A fitted model's guesses for known or invented materials (not simulated directly).

| crystal | theory | remark | W_sep [J/m2] |
|---|---|---|---|
| InP(100) covered by Ba3P4(010), lattice match 2 | ML-r2SCAN+rVV10 | this method failed a lab check | 1.0 |
| cubic CdS(110) covered by KAuO2(010) | ML-r2SCAN+rVV10 | this method failed a lab check | 0.3 |
| Li2PtO2(001) [Immm] covered by Mo3Al2C(100) | ML-r2SCAN+rVV10 | this method failed a lab check | 2.2 |
| P-3m1 La2O3(0001) on R-3m BaSiF6(10-10) | ML-r2SCAN+rVV10 | this method failed a lab check | 0.6 |
| CuInSe2(110) covered by tetragonal GeO2(100) | ML-r2SCAN+rVV10 | this method failed a lab check | 0.4 |
| Ba2CaWO6(001) covered by ZnSiO3(010) | ML-r2SCAN+rVV10 | this method failed a lab check | 1.6 |
| Ge2As2S5(0001) [P-3m1] covered by hexagonal Co(0001) | ML-r2SCAN+rVV10 | this method failed a lab check | 1.5 |
| Ba2ZrS4(001) covered by ZrGeO4(112) | ML-r2SCAN+rVV10 | this method failed a lab check | 1.1 |